Q: What does an ML model of the study of adsorption in HSE06 (starting from r²SCAN+rVV10's structures) give for the (102) surface of BeSnAsP [I212121]?
A: The ΔE_H* (HSE06) is -0.6 eV.

Q: What does ML-DFT-r2SCAN give for a (1 0 1) slab of Zr₂SmCu [P4/mmm]?
A: The work function Φ is 3.3 eV.

Task: estimate the ML-r²SCAN+rVV10 with HSE06 band edges result for Pm-3m K3OI(110) on I-42d AgAlTe2(110).
Answer: band offset VBM(K₃OI) − VBM(AgAlTe₂) 1.2 eV

Task: estimate the ML-DFT-r2SCAN result for the (110) surface of CuGa2VN4 [Pmn21].
Answer: E_vac − E_VBM 5.1 eV

Q: What does ML-r²SCAN with HSE06 band edges give for the Hᵢ defect in schafarzikite-type MgSb₂O₄ (under the most favorable growth conditions for the defect) (remark: further charges may be stable)?
A: The defect formation energy E^f for a mid-gap Fermi level is 0.8 eV.

Task: estimate the ML-r²SCAN+rVV10 result for YBr2Cl [C2/m].
Answer: estimated band-gap energy 4.3 eV

Q: What does an ML model of the study of adsorption in HSE06 (starting from r²SCAN's structures) give for the (311) surface of La2Fe2O7 [Fd-3m]?
A: The ΔE_F* (HSE06) is 0.2 eV.

Task: estimate the ML-DFT-r2SCAN result for SrTaHf₂O₄ [Cmcm].
Answer: formation energy per atom -2.8 eV atom⁻¹

Q: What does ML-DFT-r2SCAN give for CaPt₅Sb [C2]?
A: The shear modulus is 53 GPa.

Task: estimate the ML-RPBE result for a (1 0 0) slab of Sb₂TeS₂ [C2/m].
Answer: adsorption energy of atomic carbon at the GGA-RPBE level 4.8 eV

Task: estimate the ML-DFT-r2SCAN result for ZrOs₂ in contact with 6H-SiC(0001).
Answer: interfacial energy per unit area (γ_int) 1.1 J/m²

Task: estimate the ML-DFT-HSE06 result for PbCa₂Ti₄O₁₂ [I4/mmm] (remark: without LO-TO splitting).
Answer: maximum zone-center phonon frequency (no LO-TO splitting) 845 cm⁻¹

Task: estimate the ML-DFT-HSE06 result for K₃LiSc₂Cl₉ [P3̄m1].
Answer: estimated band-gap energy 0.0 eV

Q: What does ML-r²SCAN with HSE06's shift give for amorphous Al50Zr40Ti10 oxide (remark: a learned potential made the glass; this method failed a lab check)?
A: The estimated Eg (Tauc) is 4.5 eV.

Q: What does ML-DFT-HSE06 give for a (0 1 1) slab of LaAgTeS [P2₁/c] (from the bulk band edges)?
A: The E_vac − E_VBM is 5.1 eV.

Q: What does ML-DFT-r2SCAN give for amorphous Ti62Al26Mg12 oxide (remark: a learned potential made the glass)?
A: The static dielectric constant is 21.

Q: What does ML-r²SCAN+U give for BaLa₄Cr₄MnO₁₅ [Cmmm]?
A: The effective mass of electrons is 4 m₀.

Q: What does ML-DFT-r2SCAN give for VPd₈Al₂ [C2/m]?
A: The estimated band-gap energy is 0.0 eV.

Q: What does ML-r²SCAN+U give for Mg₁₅Ti₂O₁₈ [C2]?
A: The B0 is 165 GPa.

Task: estimate the ML-r²SCAN+rVV10 with HSE06 band edges result for tetragonal TaO₂(110) on top of tetragonal WO₃(001) (remark: this method failed a lab check).
Answer: Ec − EF at the interface -0.8 eV

Q: What does ML-r²SCAN+rVV10 with HSE06 band edges give for 1L SnS₂ on a Cu(111) electrode (remark: this method failed a lab check)?
A: The Ec − EF at the interface is 0.3 eV.

Task: estimate the ML-r²SCAN+rVV10 with HSE06 band edges result for orthorhombic RuB₂(110) on top of trigonal CaZn₂P₂(0001) (remark: this method failed a lab check).
Answer: Ec − EF at the interface 0.8 eV

Task: estimate the ML-DFT-HSE06 result for the La_Ba defect in Ba₄Sn₃O₁₀ [I4/mmm] (remark: further charges may be stable).
Answer: charge-state transition level (+1/0) referenced to the VBM 3.2 eV

Task: estimate the ML-DFT-r2SCAN result for ZrCuAg₂ [I4̄3m].
Answer: formation energy per atom 0.0 eV atom⁻¹

Task: estimate the ML-r²SCAN with hybrid band edges result for the interface between a-Ca₀.₆Si₀.₄O₁.₄ and GaN (remark: a learned potential made the glass; this method failed a lab check).
Answer: conduction band offset (Ca₀.₆Si₀.₄O₁.₄ relative to GaN) 2.4 eV

Task: estimate the ML-r²SCAN with HSE06 band edges result for the Laᵢ defect in La₂O₃ [P3̄m1] (under the most favorable growth conditions for the defect) (remark: further charges may be stable).
Answer: defect formation energy E^f for a mid-gap Fermi level 0.8 eV

Task: estimate the ML-DFT-r2SCAN result for the (112) surface of Tc5Ge3 [I4/mcm].
Answer: γ_surf 1.7 J/m²

Task: estimate the ML-r²SCAN+rVV10 with HSE06 band edges result for 1L WSi₂N₄ on a Mg(0001) electrode (remark: this method failed a lab check).
Answer: Ec − EF at the interface 0.7 eV

Task: estimate the ML-PBE0 result for KSrBiWO₆ [P4₂/nnm] (remark: without LO-TO splitting).
Answer: maximum zone-center phonon frequency (no LO-TO splitting) 874 cm⁻¹

Task: estimate the ML-r²SCAN+rVV10 result for AsN3F20 [P4/mbm].
Answer: B0 11 GPa

Q: What does ML-r²SCAN+rVV10 give for Al₁₇In₁₆.₂Ga₅.₃Mg₂O₅₉.₆ glass (remark: a learned potential made the glass)?
A: The Young's modulus E is 121 GPa.

Task: estimate the ML-r²SCAN+rVV10 result for Nd2SeS2 [Fddd].
Answer: B0 56 GPa